compound	space group	functional	remark	result
Mg6U9Tc3Ru6O35	Cm, monoclinic	ML-HSE06	-	estimated least direct gap 1.60 eV
ZrTiNi2Ge4	P4mm	ML-r²SCAN	-	states at Fermi level 0.585 per eV per atom
amorphous In0.36Zn0.24Ba0.22Sn0.18O1.36	-	ML-r²SCAN+rVV10	a learned potential made the glass	mean bond length 2.268 Å
NbOICl2	C2	ML-r²SCAN+rVV10 shifted to the HSE06 gap	-	estimated onset above band gap 0.111 eV
NaCu15Ga16Te16S16	P1, triclinic	ML-r²SCAN	-	density 5.20 g/cm³
ordered FrCl0.25Br0.75	Cmmm, orthorhombic	ML-r²SCAN shifted to the HSE06 gap with spin–orbit coupling	-	refractive index at 589 nm 1.66
AsCuSe3	Cmmm, orthorhombic	ML-r²SCAN+rVV10	-	density 5.38 g/cm³
Hf4Ir2Cu3	P-3m1, trigonal	ML-r²SCAN	-	absorption of a small sphere in water (400 to 700 nm) 17.1 μm²/μm³